Properties predicted by machine learning for materials that may not exist (not calculations)

formula & symmetry & case & method & remark & result \\
\hline
Cmcm CaPtO3(010) on R-3m RbPrSe2(0001) & - & - & ML-r²SCAN+rVV10 with HSE06 band edges & 4f levels left out & barrier height for holes going from CaPtO$_{3}$ to RbPrSe$_{2}$ 0.28 eV \\
UCl3·6H2O & P2/c & O vacancy, in the growth that favours it most & ML-r²SCAN with HSE06 band edges & further charges may be stable & defect formation energy E^f for a mid-gap Fermi level 1.65 eV \\
amorphous 39.9Al$_{2}$O$_{3}$–60.1MgO (mol%) & - & - & an ML model of a learned potential & - & volumetric mass density 2.87 g/cm^3 \\
fcc Pt (110) grown on cubic KTaO$_{3}$ (110) & - & - & ML-r²SCAN+rVV10 & this method failed a lab check & W$_{sep}$ 1.35 J m⁻² \\
Ra$_{7}$SrTi$_{8}$O$_{24}$ & No. 107 & migration of the O vacancy, ion charge: -2, path: the easiest & ML-r²SCAN on a learned potential's paths & - & diffusion barrier 0.67 eV \\
Yb2Zn17 & R-3m & - & ML-r2SCAN meta-GGA & - & G 54 GPa \\
BaPdPtGa$_{5}$ & No. 44 & - & ML-r2SCAN meta-GGA & - & heat of formation -0.65 eV atom⁻¹ \\
Zn10Ga6Sb2Te21S & Cm & - & ML-r²SCAN+rVV10 & without LO-TO splitting & highest Γ-point phonon frequency 277 cm-1 \\
amorphous 78.8SiO$_{2}$–12.1La$_{2}$O$_{3}$–9.1B$_{2}$O$_{3}$ (mol%) & - & - & ML-r²SCAN+rVV10 & a learned potential made the glass & volumetric mass density 3.19 g/cm^3 \\
Y$_{7}$CuCl$_{12}$ & No. 148 & - & ML-r²SCAN+rVV10 & - & effective hole mass 2.23 mₑ \\
amorphous As23Te77 & - & - & ML-r²SCAN+D3 & a learned potential made the glass & predicted E$_{gap}$ (excl. tail states) 0.89 eV \\
tetragonal PbTiO$_{3}$ (100) grown on orthorhombic Sn$_{2}$S$_{3}$ (101) & - & - & ML-r²SCAN+rVV10 & this method failed a lab check & W$_{sep}$ 0.48 J m⁻² \\
Ba4AgRhN9 & P4/mmm & - & ML-r2SCAN meta-GGA & - & resistivity ρ at 300 K 64 μΩ·cm \\
interface of In$_{x}$Ga$_{1-x}$As (x = 0.5) with Al$_{x}$Ga$_{1-x}$As (x = 0.5), (110) orientation, at the in-plane lattice constant of InP & - & - & ML-HSE06 + spin-orbit coupling & this method failed a lab check & barrier height for holes going from In$_{0.5}$Ga$_{0.5}$As to Al$_{0.5}$Ga$_{0.5}$As 0.14 eV \\
trigonal N2Na2Pu(0001) slab & No. 164 & - & ML-r2SCAN meta-GGA & - & surface energy 0.26 J m⁻² \\
hexagonal BErPd2 & No. 173 & - & ML-r2SCAN meta-GGA & - & plasma frequency ω$_{p}$ 2.16 eV \\
CrGeTe & No. 14 & - & ML-HSE06 hybrid DFT & - & predicted electronic band gap 0.00 eV \\
AlGaN$_{2}$ (10$\bar{1}$0)/Nb$_{3}$Rh interface & - & - & ML-r²SCAN with HSE06 band edges & this method failed a lab check & Schottky barrier Φ$_{n}$ 1.68 eV \\
OsSbS & Pmn21 & (010) surface & ML-r²SCAN+rVV10 & - & electron work function 4.86 eV \\
P42/mnm MgF2(100) on Pm-3m CsAu(100) & - & - & ML-r²SCAN+rVV10 & this method failed a lab check & W$_{sep}$ 0.42 J m⁻² \\
SiO$_{2}$/HfO$_{2}$ (amorphous, oxide dipole layer with Nd/Sn = 75/25) & - & - & ML-r2SCAN meta-GGA & a learned potential made the glass; this method failed a lab check; the HfO2 is largely crystalline & change in threshold voltage -0.462 V \\
crystalline HfNbN$_{2}$ gate on a-SiO$_{2}$ & - & - & ML-r2SCAN meta-GGA & a learned potential made the glass; this method failed a lab check & gate electrode EWF 4.70 eV \\
(11$\bar{2}$0)-oriented Sr$_{2}$Pd$_{3}$In$_{6}$ surface & No. 189 & - & ML-r2SCAN meta-GGA & - & surface energy 0.78 J m⁻² \\
C$_{14}$H$_{10}$CdN$_{12}$S$_{2}$ & No. 15 & - & ML-HSE06 hybrid DFT & - & ε$_{∞}$ 2.97 \\